Learned estimates of DFT results for real and hypothetical materials (not first-principles results).

[ML-r2SCAN+U] tetragonal CoGeO6Sr2 [I4/mmm]: plasma frequency = 1.66 eV
[ML-r2SCAN meta-GGA] tetragonal Ca2Pt3RhSb4 [P-4m2]: plasma frequency = 3.97 eV
[ML-r2SCAN meta-GGA] orthorhombic B2CrMo [Amm2]: plasma frequency = 3.59 eV
[ML-r2SCAN meta-GGA] orthorhombic GaV2Y2 [Immm]: plasma frequency = 2.12 eV
[ML-r2SCAN meta-GGA] rhombohedral Ag2BaCa2GaSrZn [R3m]: plasma frequency = 3.17 eV
[ML-r2SCAN meta-GGA] CaRu2C2 [P4/mmm]: plasma frequency = 3.89 eV
[ML-r2SCAN meta-GGA] hexagonal GaIn6La12Pt2Y [P6/mmm]: plasma frequency = 1.88 eV
[ML-r2SCAN meta-GGA] orthorhombic Al3Cu2Pd2 [Pbca]: plasma frequency = 5.59 eV
[ML-r2SCAN meta-GGA] tetragonal Ca2Cu3Ga4Ni [P-4m2]: plasma frequency = 5.57 eV
[ML-r2SCAN meta-GGA] orthorhombic B4MnTa [Pbam]: plasma frequency = 2.91 eV
[ML-r2SCAN meta-GGA] Li6Ag2Sn [R-3m]: plasma frequency = 4.69 eV
[ML-r2SCAN meta-GGA] monoclinic C2Ge6Sc4V5 [P2/m]: plasma frequency = 1.92 eV
[ML-r2SCAN meta-GGA] Rh2FeSb [I4/mmm]: plasma frequency = 5.12 eV
[ML-r2SCAN meta-GGA] trigonal CoP4Pt6Se3 [P3m1]: plasma frequency = 3.35 eV
[ML-r2SCAN meta-GGA] ScNbSe [C2/m]: plasma frequency = 2.57 eV
[ML-r2SCAN meta-GGA] Ru12As5 [R32]: plasma frequency = 1.77 eV